Sr2ZnPN (P2_1/m, monoclinic) | ML-r²SCAN+rVV10 | shear modulus of elasticity: 38.1 GPa
CsFeCuCl5 (P2_1, monoclinic) | ML-r²SCAN+rVV10 | electron effective mass m*: 18.5 m_0